Machine-learning estimates, not calculations

At the ML-predicted r2SCAN+rVV10 level, Pm-3m PdCu3(111) on Im-3m Ta(111) shows a work of separation of 4.15 J/m².
At the ML-predicted r2SCAN+rVV10 level, CuAu₃ (110) [Pm3̄m] covered by Pt₃Si (101̄) [C2/m] shows a work of separation of 2.79 J/m².
At the ML-predicted r2SCAN+rVV10 level, TaTe₄ (100) [P4/mcc] covered by SrAg₅ (0001) [P6/mmm] shows a work of separation of 1.16 J/m².
At the ML-predicted r2SCAN+rVV10 level, Bi (0001) [R3̄m] covered by Pd₃Te₂ (021) [Cmcm] shows a work of separation of 1.04 J/m².
According to ML-predicted r2SCAN+rVV10, YPd₃ (110) [Pm3̄m] covered by TiN (100) [Fm3̄m] has a work of separation of 2.35 J/m².
According to ML-predicted r2SCAN+rVV10, KErS₂ (101̄4) [R3̄m] covered by Bi₂Te₃ (0001) [R3̄m] has a work of separation of 0.31 J/m².
At the ML-predicted r2SCAN+rVV10 level, I4/m Ti4O5(100) on I-42m Cu2CdSiTe4(001) (remark: this method failed a lab check: work of separation) shows a work of separation of 1.28 J/m².
According to ML-predicted r2SCAN+rVV10, Fm-3m Cu(110) on C2/m As2Te3(100) (remark: this method failed a lab check: work of separation) has a work of separation of 1.13 J/m².
According to ML-predicted r2SCAN+rVV10, CaNb₂O₆ (100) [Pbcn] covered by Cr₃C₂ (001) [Pnma] (remark: this method failed a lab check: work of separation) has a work of separation of 0.87 J/m².
According to ML-predicted r2SCAN+rVV10, Hf (0001) on a SrMoO₃ (110) substrate (remark: this method has passed no lab check, and failed one on pairs that react) has a work of separation of 3.41 J/m².
According to ML-predicted r2SCAN+rVV10, TlI (010) [Cmcm] covered by AlN (101̄0) [P6₃mc] has a work of separation of 0.91 J/m².
At the ML-predicted r2SCAN+rVV10 level, NbP (001) [I4₁md] covered by LaBi (100) [Fm3̄m] shows a work of separation of 2.66 J/m².
At the ML-predicted r2SCAN+rVV10 level, P3121 GeO2(10-10) on Cm ScAl3N4(010) [wurtzite (11-20)] shows a work of separation of 3.26 J/m².
According to ML-predicted r2SCAN+rVV10, CsPbF₃ (110) [Pm3̄m] covered by Ta₄AlC₃ (0001) [P6₃/mmc] (remark: this method failed a lab check: work of separation) has a work of separation of 0.93 J/m².
At the ML-predicted r2SCAN+rVV10 level, Pa-3 PdAs2(100) on Pm-3m TbHg(100) shows a work of separation of 3.05 J/m².
At the ML-predicted r2SCAN+rVV10 level, R-3m As(0001) on Pnma Cr3C2(001) shows a work of separation of 2.16 J/m².